A fitted model's guesses for known or invented materials (not calculations)

[ML-r2SCAN with HSE06 band edges] BeZn4O5 [Cc], Sm replacing Zn (remark: further charges may be stable; 4f levels left out): (+1/0) thermodynamic transition level above the valence band edge = 3.12 eV
[ML-r2SCAN with HSE06 band edges] MgSiP2 [I-42d], Al on Mg's site (remark: further charges may be stable): (+1/0) thermodynamic transition level above the valence band edge = 1.95 eV
[ML-r2SCAN+rVV10 with HSE06 band edges] RbLaS2 [R-3m], Sr on Rb's site (remark: further charges may be stable): (+1/0) thermodynamic transition level above the valence band edge = 3.37 eV
[ML-r2SCAN with HSE06 band edges] HfGeO4 [F-43m], interstitial Ge (remark: further charges may be stable): (+1/0) thermodynamic transition level above the valence band edge = 4.03 eV
[ML-DD-RSH-CAM] Sn3O4 (tritin tetraoxide) [P42/mbc], O-site vacancy (remark: further charges may be stable): (+1/0) thermodynamic transition level above the valence band edge = 1.04 eV
[ML-r2SCAN with HSE06 band edges] ScLaBa2O6 [P21/c], Ni replacing Sc (remark: further charges may be stable): (+1/0) thermodynamic transition level above the valence band edge = 1.31 eV
[ML-r2SCAN with HSE06 band edges] SrHfO3 (strontium hafnium oxide) [Pnma], Nb replacing Hf (remark: further charges may be stable): (+1/0) thermodynamic transition level above the valence band edge = 4.30 eV
[ML-HSE06 hybrid DFT] SnHf7O16 [P1], H replacing O (remark: further charges may be stable): (+1/0) thermodynamic transition level above the valence band edge = 4.26 eV
[ML-DD-RSH-CAM] NaLaSn3MoO7 [P4/nmm], O vacancy (remark: further charges may be stable): (+1/0) thermodynamic transition level above the valence band edge = 1.04 eV
[ML-HSE06 hybrid DFT] ordered Mg0.5Cd0.5Te [P3m1], In replacing Mg (remark: further charges may be stable): (+1/0) thermodynamic transition level above the valence band edge = 1.97 eV
[ML-HSE06 hybrid DFT] MoNdO4Br [P-1], Se replacing Br (remark: further charges may be stable; 4f levels left out): (+1/0) thermodynamic transition level above the valence band edge = 1.56 eV
[ML-DD-RSH-CAM] ScLu3O6 [R-3], Zr replacing Lu (remark: further charges may be stable): (+1/0) thermodynamic transition level above the valence band edge = 6.53 eV
[ML-HSE06 hybrid DFT] CaC2S3 [P41212], native S interstitial (remark: further charges may be stable): (+1/0) thermodynamic transition level above the valence band edge = 0.52 eV
[ML-r2SCAN with HSE06 band edges] Mo3Mg2O8 [P63mc], Ho replacing Mo (remark: further charges may be stable; 4f levels left out): (+1/0) thermodynamic transition level above the valence band edge = 0.94 eV
[ML-HSE06 hybrid DFT] IrS2 [Pnma], Cl on S's site (remark: further charges may be stable): (+1/0) thermodynamic transition level above the valence band edge = 1.00 eV
[ML-HSE06 hybrid DFT] ScAuBaSe2S [Cmcm], Cl replacing S (remark: further charges may be stable): (+1/0) thermodynamic transition level above the valence band edge = 1.60 eV
[ML-HSE06 hybrid DFT] SrClF [P4/nmm], Gd on Sr's site (remark: further charges may be stable; 4f levels left out): (+1/0) thermodynamic transition level above the valence band edge = 6.91 eV
[ML-r2SCAN with HSE06 band edges] Mo2Mg3Ca3N8 [P-6m2], Mg on the Mo site (remark: further charges may be stable): (+1/0) thermodynamic transition level above the valence band edge = 0.94 eV
[ML-r2SCAN with HSE06 band edges] perovskite yttrium orthoscandate, N replacing O (remark: further charges may be stable): (+1/0) thermodynamic transition level above the valence band edge = 1.84 eV
[ML-HSE06 hybrid DFT] InAsO4 (indium orthoarsenate) [P21/c], As on the In site (remark: further charges may be stable): (+1/0) thermodynamic transition level above the valence band edge = 2.14 eV
[ML-HSE06 hybrid DFT] CuYTeS [P21/c], Br replacing S (remark: further charges may be stable): (+1/0) thermodynamic transition level above the valence band edge = 1.09 eV
[ML-HSE06 hybrid DFT] Cu2ZnSiSe4 (copper zinc silicon selenide) [Pmn21], P replacing Si (remark: further charges may be stable): (+1/0) thermodynamic transition level above the valence band edge = 0.90 eV
[ML-r2SCAN with HSE06 band edges] Y2CaS4 [Pnma], I replacing S (remark: further charges may be stable): (+1/0) thermodynamic transition level above the valence band edge = 2.51 eV
[ML-HSE06 hybrid DFT] MgBaPF [P4/nmm], Zn replacing Mg (remark: further charges may be stable): (+1/0) thermodynamic transition level above the valence band edge = 0.13 eV
[ML-HSE06 hybrid DFT] Ag3VS4 [Fddd], S vacancy (remark: further charges may be stable): (+1/0) thermodynamic transition level above the valence band edge = 0.31 eV
[ML-HSE06 hybrid DFT] ordered Mg0.75Zn0.25O [P4/mmm], Ga replacing Mg (remark: further charges may be stable): (+1/0) thermodynamic transition level above the valence band edge = 4.50 eV
[ML-HSE06 hybrid DFT] Ga2O3 (gallium sesquioxide) [Ia-3], Se replacing O (remark: further charges may be stable): (+1/0) thermodynamic transition level above the valence band edge = 1.81 eV
[ML-DD-RSH-CAM] FeSi4As4 [P1], Ge replacing As (remark: further charges may be stable): (+1/0) thermodynamic transition level above the valence band edge = 0.17 eV
[ML-PBE0] In2O3 (diindium trioxide) [C2/m], Hf replacing In (remark: further charges may be stable): (+1/0) thermodynamic transition level above the valence band edge = 2.93 eV
[ML-HSE06 hybrid DFT] Cu2HfSi3O11 [P-1], Mg replacing Cu (remark: further charges may be stable): (+1/0) thermodynamic transition level above the valence band edge = 0.26 eV
[ML-HSE06 hybrid DFT] MgGeTe2 [R-3m], P replacing Ge (remark: further charges may be stable): (+1/0) thermodynamic transition level above the valence band edge = 0.47 eV
[ML-DD-RSH-CAM] Rb3Sb (trirubidium antimonide) [P63/mmc], O replacing Sb (remark: further charges may be stable): (+1/0) thermodynamic transition level above the valence band edge = 0.84 eV